Estimated by a model fitted to DFT

crystal & functional & work of separation [J/m²] \\
\hline
I4/m Ti4O5(101) on P63mc Ru7B3(0001) & ML-r2SCAN+rVV10 & 4.97 \\
cubic ZrRu(111) grown on monoclinic TiO(001) & ML-r2SCAN+rVV10 & 3 \\
hexagonal MoP(0001) grown on trigonal Sb2Te(0001) & ML-r2SCAN+rVV10 & 3.02 \\
trigonal La2O2Se(0001) grown on orthorhombic BaCu4S3(010) & ML-r2SCAN+rVV10 & 0.44 \\